Surrogate-model predictions

ML-estimated r²SCAN+rVV10 predicts that the Ni$_{3}$N(0001)/ThIr$_{5}$(0001) interface has an ideal work of separation of 4.99 J m-2.

ML-estimated r²SCAN+rVV10 gives the Ir(110)/Ca$_{4}$Bi$_{2}$O(001) interface (remark: this method failed a lab check: work of separation) an ideal work of separation of 2.15 J m-2.

ML-estimated r²SCAN+rVV10 gives the Ir(110)/Nb$_{6}$C$_{5}$(110) interface an ideal work of separation of 5 J m-2.

ML-estimated r²SCAN+rVV10 gives the PbS(111)/RbSmS$_{2}$(0001) interface an ideal work of separation of 0.82 J m-2.